ML-DFT (r2SCAN) predicts that Zr<sub>2</sub>Ca<sub>2</sub>Cu (I4/mmm) has a room-temperature resistivity of 48 uOhm cm.

ML-r2SCAN+rVV10 with HSE06 band edges predicts that a film of tetragonal Mn<sub>2</sub>Au (001) on cubic Ca<sub>3</sub>SnO (100) (remark: this method failed a lab check) has an electron Schottky barrier of 0.8 eV.

ML-DFT (r2SCAN) predicts that Zr<sub>7</sub>InNiAu<sub>39</sub>(11-20) surface (P6/mmm) has a work function Φ of 4.8 eV.

ML-DFT (r2SCAN) predicts that Co3PO7 (C2221) has a clamped-ion dielectric permittivity ε(∞) of 9.

ML-RPBE gives the (100) surface of PuZr8ScN10 (F-43m) an adsorption energy of atomic hydrogen at the GGA-RPBE level of -0.3 eV.

ML-r2SCAN+rVV10 and PBEsol+U gives SrLuCuTe3 (Cmcm) a clamped-ion dielectric permittivity ε(∞) of 9.

ML-r2SCAN+rVV10 gives CsTcCl<sub>5</sub> (C2/c) an estimated band gap of 1.6 eV.

ML-r2SCAN+rVV10 predicts that Na<sub>2</sub>Pt<sub>2</sub>Bi (P-3m1) has a bulk modulus K of 59 GPa.

ML-r2SCAN+rVV10 predicts that orthorhombic GeS (001) deposited on cubic Mg<sub>3</sub>NF<sub>3</sub> (100) (remark: this method failed a lab check) has a work per unit area to separate the interface into two free surfaces of 0.5 J/m^2.

ML-r2SCAN+rVV10 with HSE06 band edges predicts that a film of hexagonal Ta<sub>3</sub>AlC<sub>2</sub> (0001) on cubic SiGe (110) (remark: this method failed a lab check) has an electron Schottky barrier of 0.5 eV.

ML-HSE06 with spin–orbit coupling gives the interface of In<sub>0.125</sub>Ga<sub>0.875</sub>As<sub>0.5</sub>Sb<sub>0.5</sub> with GaAsSb (81.25% Sb), pseudomorphic on GaAs<sub>0.75</sub>P<sub>0.25</sub>(110) (remark: this method failed a lab check) a conduction band offset (GaAs<sub>0.1875</sub>Sb<sub>0.8125</sub> relative to In<sub>0.125</sub>Ga<sub>0.875</sub>As<sub>0.5</sub>Sb<sub>0.5</sub>) of 0.1 eV.

ML-r2SCAN+rVV10 gives BiLuSe<sub>3</sub>(11-20) surface (R3m) a surface energy of 0.8 J/m^2.